Surrogate-model predictions

Task: estimate the surrogate r2SCAN+rVV10 result for Fd-3m C(110) on Immm K2PtS2(001).
Answer: work of separation 0.62 J/m²

Task: estimate the surrogate r2SCAN+rVV10 result for CaTiO3(010) [Pnma] covered by Co(100) [Fm-3m] (remark: this method failed a lab check: work of separation).
Answer: work of separation 1.83 J/m²

Q: What does surrogate r2SCAN+rVV10 give for Rb2SnCl6(100) [Fm-3m] covered by NbC(100) [Fm-3m] (remark: this method failed a lab check: work of separation)?
A: The work of separation is 0.31 J/m².

Task: estimate the surrogate r2SCAN+rVV10 result for SiSe2(010) [Ibam] covered by TiPtGe(100) [F-43m].
Answer: work of separation 1.21 J/m²

Q: What does surrogate r2SCAN+rVV10 give for P-3m1 SrMg2Bi2(10-11) on Pnma CaH2(011)?
A: The work of separation is 0.99 J/m².

Q: What does surrogate r2SCAN+rVV10 give for Nb(110) on top of W-terminated WC(0001) (remark: this method has passed no lab check, and failed one on pairs that react)?
A: The work of separation is 5.16 J/m².

Q: What does surrogate r2SCAN+rVV10 give for Ti9Se2(100) [Pbam] covered by BaPd(010) [Cmcm]?
A: The work of separation is 1.8 J/m².

Task: estimate the surrogate r2SCAN+rVV10 result for Pnma YScO3(110) on R-3m Sr3P2O8(0001).
Answer: work of separation 1.51 J/m²

Task: estimate the surrogate r2SCAN+rVV10 result for ZnTe(110) [F-43m] covered by Nb2Se3(10-1) [P21/m] (remark: this method failed a lab check: work of separation).
Answer: work of separation 0.25 J/m²

Task: estimate the surrogate r2SCAN+rVV10 result for GdNbO4(010) [C2/c] covered by Cs(110) [Im-3m] (remark: this method failed a lab check: work of separation).
Answer: work of separation 0.79 J/m²

Task: estimate the surrogate r2SCAN+rVV10 result for Pnma NdRhO3(100) on Pnma CaTiO3(001).
Answer: work of separation 2.81 J/m²

Task: estimate the surrogate r2SCAN+rVV10 result for GaO2H(100) [Pnma] covered by TbTe(100) [Fm-3m] (remark: this method failed a lab check: work of separation).
Answer: work of separation 0.88 J/m²